Estimated by a model fitted to DFT

Nb(110) on WSi₂(001) | surrogate r²SCAN+rVV10 (remark: this method has passed no lab check, and failed one on pairs that react) | interface separation energy 4.42 J/m2
tetragonal InBi(001)/γ-Ni(110) stack | surrogate r²SCAN+rVV10 | work of separation per unit area 2.35 J/m2
Au(111) on WO2(111) (tugarinovite structure) | surrogate r²SCAN+rVV10 (remark: this method has passed no lab check, and failed one on pairs that react) | interface separation energy 1.34 J/m2
monoclinic CoGe(001)/pyrite-type PdAs₂(100) stack | surrogate r²SCAN+rVV10 | work of separation per unit area 2.54 J/m2
P42/mnm IrO2(110) on P4/nmm Bi2OS2(001) | surrogate r²SCAN+rVV10 (remark: this method failed a lab check: work of separation) | work of separation per unit area 1.22 J/m2
cubic K₂Pt(110)/cubic ScNiSb(110) stack | surrogate r²SCAN+rVV10 | work of separation per unit area 1.37 J/m2
Zn(0001) on LiTaO₃(10−10) | surrogate r²SCAN+rVV10 (remark: this method failed a lab check: a work of adhesion's change between two substrates) | interface separation energy 0.55 J/m2
monoclinic NbAs₂(20-1)/hexagonal Sc₂O₂S(0001) stack | surrogate r²SCAN+rVV10 (remark: this method failed a lab check: work of separation) | work of separation per unit area 0.62 J/m2
hexagonal Ru(10-11)/cubic BaSnO₃(100) stack | surrogate r²SCAN+rVV10 (remark: this method failed a lab check: work of separation) | work of separation per unit area 2.18 J/m2
zinc-blende BN(110)/rhombohedral Sb₂Te₃(0001) stack | surrogate r²SCAN+rVV10 | work of separation per unit area 0.33 J/m2
tetragonal TiAlN₂(001) [rock salt (100)]/lorándite TlAsS₂(001) stack | surrogate r²SCAN+rVV10 (remark: this method failed a lab check: work of separation) | work of separation per unit area 1.43 J/m2
orthorhombic Ag₃AsS₄(010)/cubic CdF₂(111) stack | surrogate r²SCAN+rVV10 | work of separation per unit area 0.46 J/m2